We used a machine-learned model to estimate what the named method would give for every value below; these are not calculations or measurements. Some random noise has been added.

Question: For the Sn(100)/AlF3(01-12) (rhombohedral trifluoride structure) interface with 2.1e14 S atoms per square centimetre (remark: not checked against measurements), what is the relaxed work of separation in ML-predicted r2SCAN? Answer: 0.12 J/m².
For interstitial Pt attached to a complex of one vacancy and four Te on adjoining lattice sites in silicon, ML-predicted HSE06 gives the capture energy (drop in energy on adding one neutral interstitial to the neutral cluster) as about 0.8 eV.
At the ML-predicted HSE06 level, the incremental interstitial binding energy for Na at an interstitial site held at the P3V cluster in silicon (remark: all defects neutral) is 3.1 eV.
For the interface segregation energy for interstitial Nb where LaGe meets Si(111) (remark: an idealized interface), the ML-predicted r2SCAN value is -1.2 eV.
